Task: estimate the ML-r2SCAN meta-GGA result for HfIrSiTe6 (space group R-3m).
Answer: vl 2.62 km/s

Q: What does ML-r2SCAN meta-GGA give for Mg3 Sr1 (space group #225)?
A: The L* is 87.0.

Q: What does ML-r2SCAN meta-GGA give for Hf1 O8 (space group #139)?
A: The ε″ (interband, 1.5 eV) is 1.12.

Q: What does ML-r2SCAN meta-GGA give for Ag1 C1 Co1 Sc2 (space group #123)?
A: The vl is 6.17 km/s.

Q: What does ML-r2SCAN meta-GGA give for a neutral O-site vacancy (VO) in Ir2 La5 O12 (space group #12)?
A: The vacancy-induced change in total magnetic moment is 0.005 μB.

Task: estimate the ML-r2SCAN+rVV10 result for Ge2 Ir3 Se12 Zr1 (space group #166).
Answer: elastic stiffness C44 21.6 GPa

Task: estimate the ML-r2SCAN+U and HSE06 result for Al1 Bi12 O41 Sr2 Ti9 V1 (space group #2).
Answer: electronic polarisability 65.7 Å³ per formula unit

Q: What does ML-r2SCAN+rVV10 and r2SCAN give for Cs2Te5 (space group Cmcm)?
A: The polaronic electron mass is 0.51 mₑ.

Q: What does ML-r2SCAN meta-GGA give for La1 Mg1 O12 P3 Ti1 (space group #161)?
A: The hole effective mass in the ab plane is 2.25 mₑ.

Q: What does ML-r2SCAN meta-GGA give for Na3Sc(TaO4)2 (space group P21)?
A: The maximum thickness-mode electromechanical coupling coefficient k_t² is 2.51 %.

Task: estimate the ML-r2SCAN+U result for BaNiIrO6 (space group P312).
Answer: hole effective mass along the c axis 22.9 mₑ

Q: What does ML-r2SCAN+rVV10 give for orthorhombic ZrTe5(010) covered by cubic PrH2(110)?
A: The shortest film–substrate distance is 3.05 Å.